Predictions of a model fitted to DFT for possibly hypothetical materials:

- C12H8Cl3NO2S (P-1): ML-r²SCAN electronic polarisability 28.1 Å³ per formula unit
- TiMn2Co (Fm-3m): ML-GGA-PBEsol largest atomic moment 2.28 μB